# Neural-network predictions for real and hypothetical materials

[ML-HSE06] NTaTe (space group P2_13, No. 198): ΔHf = -0.7 eV/atom